## melt-quenched amorphous Hf-Si-Zr-O-N (cation ratio Hf:Si:Zr = 81:13:6, N/(N+O) = 0.44)
ML-r²SCAN with HSE06's shift results
remark: a learned potential made the glass; this method failed a lab check
estimated Tauc gap: 3.45 eV